TiRh3 on β-Ga2O3(100)
functional: ML-r²SCAN
interfacial energy γ: 0.35 J m⁻²

Pd2B on AlP(110)
functional: ML-r²SCAN
interfacial energy γ: 0.61 J m⁻²

Ca₂In/AlAs (110) Schottky junction
functional: ML-r²SCAN
interfacial energy γ: -0.65 J m⁻²

Pd₃Sn/Si (100) Schottky junction, with Au segregated at the interface
functional: ML-r²SCAN
interfacial energy γ: 0.17 J m⁻²

Sc₃CoC₄/InP (100) Schottky junction
functional: ML-r²SCAN
interfacial energy γ: -0.43 J m⁻²

Ti₃Pt/GaSb (100) Schottky junction
functional: ML-r²SCAN
interfacial energy γ: 0.45 J m⁻²

TiRu/InP (100) Schottky junction
functional: ML-r²SCAN
interfacial energy γ: 0.58 J m⁻²

Zr₃Ir/InP (100) Schottky junction
functional: ML-r²SCAN
interfacial energy γ: -0.91 J m⁻²

MoB on ZnO(000-1)
functional: ML-r²SCAN
interfacial energy γ: 1.21 J m⁻²

Ca₅Ge₃/H-terminated diamond (111) Schottky junction
functional: ML-r²SCAN
interfacial energy γ: -0.33 J m⁻²

PdCu₃/InP (100) Schottky junction
functional: ML-r²SCAN
interfacial energy γ: 0.52 J m⁻²

Y₂Au/Si (111) Schottky junction
functional: ML-r²SCAN
interfacial energy γ: -0.21 J m⁻²

V/c-BN (001) Schottky junction
functional: ML-r²SCAN
interfacial energy γ: 2.35 J m⁻²

TaRu/GaP (110) Schottky junction
functional: ML-r²SCAN
interfacial energy γ: 0.54 J m⁻²

Pt₃Pb/ZnO (101̄0) Schottky junction
functional: ML-r²SCAN
interfacial energy γ: 0.80 J m⁻²

Eu on α-Ga2O3(0001)
functional: ML-r²SCAN
interfacial energy γ: -5.43 J m⁻²

RhPb/4H-SiC (0001̄) Schottky junction
functional: ML-r²SCAN
interfacial energy γ: 0.81 J m⁻²

Pt₃Sn/Si (111) Schottky junction, with Zn segregated at the interface
functional: ML-r²SCAN
interfacial energy γ: -0.87 J m⁻²

Hf₅Ga₃/O-terminated diamond (100) Schottky junction
functional: ML-r²SCAN
interfacial energy γ: -5.38 J m⁻²

Hf₂Ga₃/CdZnTe₂ (001) Schottky junction
functional: ML-r²SCAN
interfacial energy γ: 0.71 J m⁻²

MoSi₂/ZnS (110) Schottky junction
functional: ML-r²SCAN
interfacial energy γ: 1.95 J m⁻²

YB₂/Si (110) Schottky junction
functional: ML-r²SCAN
interfacial energy γ: 0.92 J m⁻²

BePd/CdS (0001̄) Schottky junction
functional: ML-r²SCAN
interfacial energy γ: 0.51 J m⁻²

Ni2Ge on ZnSe(001)
functional: ML-r²SCAN
interfacial energy γ: 1.32 J m⁻²